Within ML-r²SCAN+rVV10, PaHI6 (space group C2/m) is found to have a predicted VBM–CBM gap of 1.41 eV.